Estimated by a model fitted to DFT

{"compound": "ZB GaAs", "system": "complex of selenium at an arsenic site and silicon at a gallium site", "method": "ML-estimated HSE06", "remark": "shallow levels aren't counted", "distance of the +2/0 level below the conduction band [eV]": 0.24}
{"compound": "HfZrO4", "space_group": "Pc", "system": "Se on O's site next to interstitial F, an ordered alloy", "method": "ML-estimated HSE06", "remark": "shallow levels aren't counted", "+5/+3 transition level relative to the CBM (downward) [eV]": 4.52}
{"compound": "zircon (ZrSiO4)", "system": "Zr at an interstitial site directly beside one Ni atom in an interstitial position", "method": "estimated HSE06", "remark": "shallow levels aren't counted", "charge transition level (+4/+3) below the conduction band minimum [eV]": 3.26}
{"compound": "monoclinic HfO2", "system": "Lu_Hf-Sn_Hf complex", "method": "estimated HSE06", "remark": "shallow levels aren't counted", "+1/0 thermodynamic level below the CBM [eV]": 5.45}
{"compound": "cubic Sc₂O₃", "system": "vanadium in an interstitial position adjacent to a Be-on-Sc substitution", "method": "surrogate HSE", "remark": "shallow levels aren't counted", "transition level below conduction band (+2/+1) [eV]": 2.76}
{"compound": "hafnon, HfSiO4", "system": "Mo_Hf-Zn_Hf pair", "method": "ML-estimated HSE06", "remark": "shallow levels aren't counted", "E_C − ε(-1/-2) [eV]": 3.36}
{"compound": "crystalline InGaZnO4, with Ga and Zn ordered in rows", "system": "nearest-neighbour configuration of the Ti-on-In substitution and N on the O sublattice", "method": "surrogate HSE06", "remark": "shallow levels aren't counted", "transition level below conduction band (+6/+5) [eV]": 2.66}
{"compound": "wurtzite AlN", "space_group": "P63mc", "system": "Li substituting for Al and a single Mn atom replacing Al on neighbouring sites", "method": "surrogate HSE06", "remark": "shallow levels aren't counted", "transition level below conduction band (+2/+1) [eV]": 5.45}
{"compound": "bixbyite In2O3", "system": "magnesium in place of one indium atom next to an extra, interstitial manganese atom", "method": "surrogate HSE06", "remark": "shallow levels aren't counted", "+1/0 thermodynamic level below the CBM [eV]": 0.12}
{"compound": "orthorhombic Si2N2O", "system": "F replacing an O atom paired with substitutional Zn on the Si sublattice", "method": "estimated HSE06", "remark": "shallow levels aren't counted", "ε(-1/-3) measured down from the conduction band edge [eV]": 0.86}
{"compound": "4H-SiC", "space_group": "P63mc", "system": "N_C substitutional defect directly beside Cl occupying one C site", "method": "ML-predicted HSE06", "remark": "shallow levels aren't counted", "+2/+1 thermodynamic level below the CBM [eV]": 0.97}
{"compound": "monoclinic ZrO2", "system": "first-neighbour pair formed by Li at a site normally held by Zr and the In-on-Zr substitution", "method": "surrogate HSE06", "remark": "shallow levels aren't counted", "ε(-1/-2) measured down from the conduction band edge [eV]": 3.83}
{"compound": "diamond cubic Si", "space_group": "Fd-3m", "system": "pair made of a nitrogen substitutional and interstitial vanadium", "method": "estimated hybrid DFT (HSE06)", "remark": "shallow levels aren't counted", "transition level below conduction band (+1/0) [eV]": 0.6}
{"compound": "alpha-quartz GeO2", "system": "nearest-neighbor pair of a Cr atom at an interstitial site and Hf at a Ge site", "method": "estimated HSE06", "remark": "shallow levels aren't counted", "ε(+1/0) measured down from the conduction band edge [eV]": 1.43}
{"compound": "wurtzite GaN", "space_group": "P63mc", "system": "yttrium atom occupying a gallium site beside strontium at a gallium site", "method": "ML-predicted HSE06", "remark": "shallow levels aren't counted", "energy of the 0/-1 transition below the conduction band bottom [eV]": 2.49}
{"compound": "β-Si3N4", "system": "Mg-on-Si substitution paired with C occupying one Si site at nearest-neighbour distance", "method": "ML-HSE06", "remark": "shallow levels aren't counted", "distance of the +1/0 level below the conduction band [eV]": 5.4}
{"compound": "cubic Y2O3", "space_group": "Ia-3", "system": "Be on Y's site next to Zn on Y's site", "method": "surrogate HSE06", "remark": "shallow levels aren't counted", "transition level below conduction band (0/-1) [eV]": 4.11}
{"compound": "bulk 2H-MoS2", "system": "B_Mo-Ti_Mo pair", "method": "estimated HSE06", "remark": "shallow levels aren't counted", "distance of the -1/-2 level below the conduction band [eV]": 0.83}
{"compound": "zinc-blende GaSb", "system": "Ag_Ga-C_i complex", "method": "ML-estimated HSE06", "remark": "shallow levels aren't counted", "charge transition level (0/-2) below the conduction band minimum [eV]": 0.25}
{"compound": "α-quartz SiO2", "system": "complex of Se in place of one O atom and interstitial O", "method": "ML-HSE06", "remark": "shallow levels aren't counted", "depth of the +1/0 level below the CBM [eV]": 5.48}
{"compound": "cubic CaF2", "system": "one Ti atom in place of a host Ca atom and a vacancy left by a missing F atom side by side", "method": "ML-HSE06", "remark": "shallow levels aren't counted", "CBM-referenced depth of ε(+3/+2) [eV]": 5.67}
{"compound": "alpha-Al2O3", "system": "Mn occupying one Al site adjacent to substitutional C on the Al site", "method": "estimated HSE06", "remark": "shallow levels aren't counted", "transition level below conduction band (-2/-3) [eV]": 1.99}
{"compound": "rhombohedral LaAlO3", "system": "Ga on the Al sublattice in the first coordination shell of Mg substituting for Al", "method": "ML-predicted HSE06", "remark": "shallow levels aren't counted", "charge transition level (+2/+1) below the conduction band minimum [eV]": 5.22}
{"compound": "SiGe, ordered as zinc blende (the real alloy is random)", "system": "P_Ge-Sr_Ge complex", "method": "ML-estimated HSE06", "remark": "shallow levels aren't counted", "distance of the +1/0 level below the conduction band [eV]": 0.72}
{"compound": "wurtzite ZnO", "system": "Re_Zn-V_Zn pair", "method": "estimated HSE06", "remark": "shallow levels aren't counted", "ε(+1/0) measured down from the conduction band edge [eV]": 0.46}
{"compound": "MgO", "space_group": "Fm-3m", "system": "Ge on Mg's site next to interstitial N", "method": "estimated HSE06", "remark": "shallow levels aren't counted", "transition level below conduction band (+2/+1) [eV]": 4.82}
{"compound": "diamond", "system": "interstitial Cu next to the Li_i defect", "method": "surrogate HSE06", "remark": "shallow levels aren't counted", "+1/0 level below the conduction band minimum [eV]": 2.54}
{"compound": "β-Ga2O3", "system": "Fe on Ga's site next to Si on Ga's site", "method": "surrogate HSE06", "remark": "shallow levels aren't counted", "+1/0 thermodynamic level below the CBM [eV]": 0.84}
{"compound": "A-La2O3", "system": "Mn at a site normally held by La next to a single Ba atom replacing La", "method": "ML-estimated HSE06", "remark": "shallow levels aren't counted", "E_C − ε(0/-1) [eV]": 3.56}